Machine-learning estimates, not calculations

We ran ML-estimated HSE06 on the complex formed by the O vacancy and a Li substitutional on Hf (VO–LiHf) in baddeleyite-type hafnium dioxide and found that its E_b for (Li_Hf-V_O)⁻ from Li_Hf³⁻ + V_O²⁺ (positive if bound) is 2.6 eV.
When As on Si's site next to Bi on Si's site in 4H-SiC (P63mc) is calculated with ML-estimated HSE06, the E_b for (As_Si-Bi_Si)²⁺ from As_Si⁺ + Bi_Si⁺ (positive if bound) is -0.44 eV.
When the complex formed by vanadium in an interstitial position and Cl in an interstitial position in wurtzite gallium(III) nitride (No. 186) is calculated with surrogate HSE06 (remark: shallow levels aren't counted), the (2+/+) thermodynamic transition level above the valence band edge is 1.94 eV.
We ran estimated r2SCAN on diffusion of interstitial C in corundum aluminium oxide (neutral charge state) and found that its migration barrier is 2.7 eV.